Calculated results with some random noise added

When Ca on Hf's site next to La on Hf's site in monoclinic HfO2 [P21/c] is calculated with approximate HSE06 hybrid DFT (remark: the host may rearrange around Ca_Hf–La_Hf(-1)), the transition level (−/3−) above Ev is 1.82 eV.